Predictions of a model fitted to DFT for possibly hypothetical materials.

Calculations on RbAg2LiCl4 (Cmcm) with ML-r2SCAN+rVV10 shifted to the HSE06 gap yield a direct optical absorption onset E_onset at 10 μm⁻¹ of 5.40 eV.
With ML-r2SCAN shifted to the HSE06 gap, we obtain for K₈Ge₃Te₄CO₂₄ (P1̄) a direct optical absorption onset E_onset at 10 μm⁻¹ of 5.70 eV.